ML-r2SCAN gives YSe (yttrium monoselenide) in Fm-3m a Poisson's ratio ν of 0.319.